Estimated by a model fitted to DFT

When a pair made of Hf-site Ta and Hf-site In in HfO$_{2}$ (hafnium oxide) in #29 is calculated with ML-HSE06, the binding energy (positive if they attract) (In_Hf(-1) + Ta_Hf(-2) → In_Hf–Ta_Hf(-3)) is -0.1 eV.
We ran estimated HSE06 on a pair made of a C interstitial and an O monovacancy in cubic indium oxide and found that its binding energy (positive if they attract) (between neutral defects) is 1.68 eV.
We ran ML-HSE06 on a pair made of interstitial O and a Be interstitial in alpha-alumina in #167 and found that its binding energy (positive if they attract) (Fermi level at the conduction band's bottom) is 0.64 eV.
When a pair made of Si-site vanadium and Si-site Ti in 4H-silicon carbide is calculated with surrogate HSE06, the binding energy (positive if they attract) (between neutral defects) is 0.21 eV.
We ran surrogate HSE06 on a pair made of Ga-site Mo and Ga-site Be in wurtzite gallium nitride in #186 and found that its binding energy (positive if they attract) (between neutral defects) is 2.68 eV.
We ran ML-predicted HSE06 on a pair made of a Ni interstitial and Ga-site Be in zincblende gallium phosphide and found that its binding energy (positive if they attract) (Be_Ga(-1) + Ni_i(+2) → Be_Ga–Ni_i(+1)) is 1.11 eV.
We ran surrogate r²SCAN on Ni diffusing interstitially in zincblende zinc selenide (2+ charge state) and found that its migration barrier is 0.53 eV.
We ran ML-estimated HSE06 on a pair made of interstitial O and a Be interstitial in α-quartz silica and found that its binding energy (positive if they attract) (Be_i(0) + O_i(-1) → Be_i–O_i(-1)) is 3.3 eV.
We ran surrogate HSE06 on a pair made of a Cu interstitial and La-site Y in hexagonal lanthanum oxide and found that its binding energy (positive if they attract) (Y_La(0) + Cu_i(+3) → Y_La–Cu_i(+3)) is 0.38 eV.
When Pd migration by the interstitial mechanism in Ga2O3 in C2/m (β-phase, charge +1) is calculated with surrogate r²SCAN, the migration barrier is 0.24 eV.
When a pair made of interstitial N and N-site F in hexagonal boron nitride is calculated with ML-predicted HSE06, the binding energy (positive if they attract) (F_N(0) + N_i(-1) → F_N–N_i(-1)) is 5.49 eV.
When a pair made of Hf-site Mn and Zr-site Ag in ordered Hf$_{0.5}$Zr$_{0.5}$O$_{2}$ in #7 (an ordered alloy) is calculated with surrogate HSE06, the binding energy (positive if they attract) (Fermi level at mid-gap) is -0.16 eV.
When Cr migration by the interstitial mechanism in LaAlO3 in R-3c (rhombohedral, charge 0) is calculated with ML-estimated HSE06, the migration barrier is 1.46 eV.
When Al migration by the interstitial mechanism in SiGe in F-43m (ordered zinc-blende, charge +3) is calculated with ML-estimated HSE06, the migration barrier is 0.97 eV.
We ran ML-estimated HSE06 on a pair made of a Co interstitial and substitutional C in diamond cubic silicon in #227 (remark: shallow levels aren't counted) and found that its transition level above valence band (+1/0) is 0.9 eV.
When a pair made of a N interstitial and Te-site P in zincblende cadmium telluride is calculated with ML-predicted HSE06, the binding energy (positive if they attract) (Fermi level at mid-gap) is 0.67 eV.
When Cu migration by the vacancy mechanism in C in Fd-3m (diamond-cubic, on C's site, paired with a vacancy of C, charge -1) is calculated with surrogate r²SCAN, the migration barrier is 7.87 eV.
When vacancy-assisted diffusion of substitutional W on Zn sites in zincblende zinc sulfide (2- charge state) is calculated with surrogate r²SCAN, the migration barrier is 1.77 eV.
When vacancy-assisted diffusion of substitutional Hf on Al sites in wurtzite aluminum nitride (2- charge state) is calculated with ML-HSE06, the migration barrier is 2.74 eV.
We ran estimated HSE06 on Fe on Zr's site next to interstitial F in monoclinic ZrO2 in P21/c and found that its binding energy (positive if they attract) (Fe_Zr(-2) + F_i(-1) → Fe_Zr–F_i(-3)) is -0.14 eV.
We ran estimated HSE06 on Si on Ge's site next to interstitial vanadium (V, which isn't a vacancy) in rutile GeO2 in P42/mnm and found that its binding energy (positive if they attract) (Si_Ge(0) + vanadium_i(+1) → Si_Ge–vanadium_i(+1)) is 0.26 eV.
When a pair made of a N interstitial and O-site N in wurtzite beryllium oxide is calculated with ML-predicted HSE06 (remark: shallow levels aren't counted), the transition level above valence band (+2/+1) is 1.61 eV.
We ran ML-estimated HSE06 on a pair made of a H interstitial and Sc-site Ta in cubic scandium oxide and found that its binding energy (positive if they attract) (Ta_Sc(+2) + H_i(-1) → Ta_Sc–H_i(+1)) is 1.09 eV.
We ran surrogate HSE06 on a pair made of a Mn interstitial and Y-site Ca in C-type yttrium oxide (remark: shallow levels aren't counted) and found that its transition level above valence band (+1/0) is 3.04 eV.